Machine-learning estimates, not calculations

When the cubic RuSi(110)/orthorhombic Ag$_2$SeO$_4$(111) interface is calculated with ML-predicted r2SCAN+rVV10, the work of separation is 1.6 J/m². When the B2 HoRh(110)/delafossite PtCoO$_2$(0001) interface is calculated with ML-predicted r2SCAN+rVV10, the work of separation is 5.25 J/m². We ran ML-predicted r2SCAN+rVV10 on I4/mmm MoSi2(110) on P-6m2 GaSe(0001) (remark: this method failed a lab check: work of separation) and found that its work of separation is 0.53 J/m². We ran ML-predicted r2SCAN+rVV10 on P6/mmm LaZn5(10-10) on I41/amd YSi2(001) and found that its work of separation is 2.61 J/m². When the tetragonal Ta$_2$Si(101)/fcc Al(111) interface is calculated with ML-predicted r2SCAN+rVV10, the work of separation is 3.53 J/m². We ran ML-predicted r2SCAN+rVV10 on Na(110) on HfGeO4(001) (scheelite structure) (remark: this method failed a lab check: a work of adhesion's change between two substrates) and found that its work of separation is 1.62 J/m². When the tetragonal Hf$_3$Ge(100)/CsCl-type LiTl(100) interface is calculated with ML-predicted r2SCAN+rVV10, the work of separation is 2.13 J/m². We ran ML-predicted r2SCAN+rVV10 on the cubic ScSb(100)/half-Heusler LiAlSi(100) interface (remark: this method failed a lab check: work of separation) and found that its work of separation is 1.64 J/m². When the chalcopyrite CaGeN$_2$(001)/SiO$_2$(001) [I$\bar{4}$2d] interface is calculated with ML-predicted r2SCAN+rVV10, the work of separation is 2.48 J/m². We ran ML-predicted r2SCAN+rVV10 on C2/m HgCdO2(11-1) on P-31m Li2ZrF6(10-10) and found that its work of separation is 0.64 J/m². When the tetragonal ZrSiSe(001)/orthorhombic PdSi(011) interface is calculated with ML-predicted r2SCAN+rVV10, the work of separation is 0.69 J/m². When the orthorhombic HfSi$_2$(010)/rock-salt NiO(100) interface is calculated with ML-predicted r2SCAN+rVV10 (remark: this method failed a lab check: work of separation), the work of separation is 1.3 J/m².